ML estimates (not simulated directly).

Calculations on the barium thulium oxide BaTm2O4 (Pnma, No. 62) with ML-HSE06 yield a refractive index of 1.95.
Calculations on H12Mn3O16P16S2 (P-1, No. 2) with ML-r2SCAN+rVV10 yield an elastic constant (C44) of 10.7 GPa.
With ML-r2SCAN+rVV10, we obtain for MAX-phase Ti2AlN (0001) on a rhombohedral MoS2 (0001) substrate a shortest distance across of 2.36 Å.
With ML-r²SCAN, we obtain for InSi3Ti4 (Pmmm, No. 47) a resistivity times mean free path of 16.9 ×10⁻¹⁶ Ω m².
With ML-r²SCAN, we obtain for the potassium lanthanum gold oxide K18LaAuO6 (Pmmm, No. 47) a resistivity times mean free path along worst axis of 160 ×10⁻¹⁶ Ω m².
Calculations on CoSiAl2 (P4/mmm) with ML-r²SCAN yield an interband ε2 (5 eV) of 12.9.
Calculations on Ba12H18O7Ti2 (P-1, No. 2) with ML-r2SCAN+rVV10 and r2SCAN yield an electron polaron binding of 250 meV.
With ML-r²SCAN, we obtain for intermetallic SrLaZn4 (Imm2, No. 44) a least unscreened plasma energy over polarisations of 2.97 eV.